These calculated values have been blurred a little, so none is exact.

For the E$_{b}$ (E$_{F}$ = E$_{v}$ + E$_{g}$/2, > 0 is attractive) for an Al–F defect pair (Al$_\text{La}$–F$_\text{O}$) in hexagonal lanthanum oxide (P$\bar{3}$m1), the approximate HSE06 hybrid DFT value is about 0.25 eV.
Modelling an Al–N defect pair (Al$_\text{Zn}$–N$_\text{O}$) in monoclinic IGZO (P2/m, atomically ordered alloy) with approximate HSE06 hybrid DFT, one finds that the metastable transition level ε(3+/2+) measured from the VBM is 0.39 eV.
In approximate r2SCAN meta-GGA, the energy of segregation to the interface from within GaN associated with As in place of N at the interface of In0.25Ga0.75N on GaN(0001) (2.85×10¹⁴ per cm²) is about -0.40 eV.
Entry for the Ge/Si(111) heterojunction: approximate HSE06 hybrid DFT barrier height for electrons going from Si to Ge = 0.4 eV.
Based on approximate HSE06 hybrid DFT, the E$_{b}$ (neutral defects, > 0 is attractive) for an Y–Zr defect pair (Y$_\text{Hf}$–Zr$_\text{Hf}$) in orthorhombic hafnium oxide (Pca2$_{1}$) is estimated at 0.09 eV.
The E$_{b}$ (Hf$_\text{Ge}$ (q = 0) + Si$_\text{Ge}$ (q = 0) -> (Hf$_\text{Ge}$–Si$_\text{Ge}$) (q = 0), > 0 is attractive) that approximate PBE0 assigns to a Hf–Si defect pair (Hf$_\text{Ge}$–Si$_\text{Ge}$) in α-quartz germanium dioxide (P3$_{1}$21) is about 0.41 eV.
Using approximate HSE06 hybrid DFT, we find that the transition level ε(3+/2+) measured from the VBM for a P–S defect pair (P$_\text{C}$–S$_\text{C}$) in 4H-silicon carbide (P6$_{3}$mc) is about 2.0 eV.
